Estimates, from a fitted model

For each compound: ML-estimated high-frequency relative permittivity; ML-estimated volume per atom [Å³ per atom]; ML-estimated highest phonon frequency [cm⁻¹]; ML-estimated thermal conductivity [W m⁻¹ K⁻¹]
Ho2Se3 6.8 27.1 205 1.98
Ba3Ta2Ni3S11 8.5 21.4 409 0.89
Ge0.9595Sn0.0505Te 38.9 27.5 147 1.46
Al0.369B0.041In0.05Ga0.54N 4.72 11.06 824 11.7
Sb2Te2.1Se0.9 39.1 30.5 169 1.00
SnTe2O6 4.01 15.12 794 2.73
Ge3P4 11.9 20.5 402 8.7
BaCaAl4O8 2.84 13.30 938 2.74